Machine-learning estimates, not calculations

## 4H-silicon carbide, B dopant on a Si site adjacent to interstitial N
ML-estimated HSE results
binding energy (positive if they attract) (B_Si(0) + N_i(+2) → B_Si–N_i(+2)): 2.97 eV

## hexagonal gallium nitride, Re dopant on a Ga site adjacent to interstitial Be
ML-estimated HSE results
binding energy (positive if they attract) (Re_Ga(-1) + Be_i(+2) + e⁻ → Re_Ga–Be_i(0)): 1.98 eV

## monoclinic hafnium oxide, As dopant on an O site adjacent to interstitial Cr
surrogate HSE results
binding energy (positive if they attract) (As_O(-1) + Cr_i(0) → As_O–Cr_i(-1)): 0.74 eV